A fitted model's guesses for known or invented materials.

amorphous Ta60Si33Al7 oxide
functional: ML-r2SCAN with HSE06's shift
remark: a learned potential made the glass; this method failed a lab check
predicted Eg (Tauc): 4.94 eV

WO2(111)–Ni(001) interface
functional: ML-r2SCAN+rVV10
remark: this method failed a lab check
interface separation energy: 2.39 J/m²

LaY3In4 [No. 51], neutral In vacancy defect (v_{In}), In-rich limit
functional: ML-r²SCAN
formation energy E_f: 1.50 eV

CsAg2FeV2O8 [P-3]
functional: ML-HSE06
ε_inf: 4.27

trigonal Si3N4(10-10) on a K2SO4(001) substrate
functional: ML-r2SCAN+rVV10 with HSE06 band edges
VBO (Si3N4 relative to K2SO4): 2.57 eV

BaYLiSe2S [Cmcm], (130) surface, from the bulk band edges
functional: ML-HSE06
ionization potential: 5.02 eV

Cu3Mo2O8(OH)2 [No. 2]
functional: ML-r²SCAN
effective hole mass: 10.7 mₑ

CdSe0.375Te0.625–In0.0625Al0.9375As0.125Sb0.875 heterointerface, strained to InAs (001)
functional: ML-HSE06 with spin–orbit coupling
remark: this method failed a lab check
VBO (CdSe0.375Te0.625 relative to In0.0625Al0.9375As0.125Sb0.875): -0.43 eV

ZrTi3N4 [Cmmm]
functional: ML-PBEsol with spin–orbit coupling
electron-phonon resistivity at 300 K: 17.7 μΩ·cm

TaPd2 on ZnO(000-1)
functional: ML-r2SCAN with HSE06 band edges
remark: this method failed a lab check
n-type Schottky barrier height: 0.37 eV

Ba7Sr8CdTe8Se7S [No. 2]
functional: ML-HSE06
predicted band gap: 2.49 eV

VIr3/CdS(000-1) contact
functional: ML-r²SCAN
interfacial energy: 1.31 J/m²

Y3Au3Te4 [I-43d], interstitial Au
functional: ML-HSE06
remark: further charges may be stable
ε(+/0) − Ev: 1.20 eV

LuMnO(P2O7) [No. 14]
functional: ML-r²SCAN
effective hole mass: 7.6 mₑ

Y3SbAs2 [No. 71]
functional: ML-r2SCAN+rVV10
modulus of rigidity (G): 51 GPa

ordered Ba0.5Sr0.5Cu6O4 [No. 152]
functional: ML-r2SCAN+U
modulus of rigidity (G): 9.6 GPa

LiSmS2 [No. 141], substitutional F impurity at the S site (F_{S}), at the defect's most favorable μ limit
functional: ML-r2SCAN+rVV10 with HSE06 band edges
remark: further charges may be stable
ΔHf (EF = E_VBM + Eg/2): -0.21 eV

Fe4Co2Si3(11-20) surface [No. 156]
functional: ML-r²SCAN
electron work function: 4.79 eV

ordered ScTiSi0.5Ge7.5O19 [No. 1]
functional: ML-r²SCAN
enthalpy of formation: -2.13 eV per atom

monolayer MoSi2N4 supported on Sc(10-10)
functional: ML-r2SCAN+rVV10
rigid work of separation: 0.48 J/m²

Ir2Pt2Bi [No. 11]
functional: ML-r2SCAN+rVV10
predicted band gap: 0.00 eV

RbSbTeO6 [No. 156]
functional: ML-r²SCAN
me*: 0.52 mₑ

CeMg3Bi3 [R-3]
functional: ML-r2SCAN and r2SCAN+rVV10
ε_inf: 13.7

amorphous Ge30Sb42Se28
functional: ML-HSE06
remark: a learned potential made the glass
predicted gap without tail states: 1.32 eV

monolayer WSe2 on CoSi2(111)
functional: ML-r2SCAN+rVV10 with HSE06 band edges
remark: this method failed a lab check
n-type Schottky barrier height: 1.49 eV

melt-quenched amorphous Ge33As22Se45 (at.%)
functional: ML-r2SCAN+rVV10
remark: a learned potential made the glass
energy of formation: -0.08 eV per atom

ordered Si0.875Ge0.125Te0.125Se0.875S(213) surface [No. 122]
functional: ML-RPBE
RPBE ΔE_ads(*H): -0.13 eV

Zr2SiC [P63/mmc], (10-12) surface
functional: an ML model of the study of adsorption in HSE06 (starting from r2SCAN's structures)
E_ads(O) from HSE06: -2.82 eV

CuNb3O8 [No. 14], substitutional Ga impurity at the Nb site (Ga_{Nb}), at the defect's most favorable μ limit
functional: ML-r2SCAN with HSE06 band edges
remark: further charges may be stable
ΔHf (EF = E_VBM + Eg/2): -0.04 eV

CdCoAsO4 [Imma]
functional: ML-HSE06
predicted band gap: 2.77 eV

BaCd2CuAgAsO7 [No. 20]
functional: ML-r²SCAN
remark: without LO-TO splitting
top zone-centre optical mode: 719 cm-1

La6Co2Pd [P-31m], (11-20) surface
functional: an ML model of the study of adsorption in HSE06 (starting from r2SCAN+rVV10's structures)
E_ads(H) from HSE06: -0.86 eV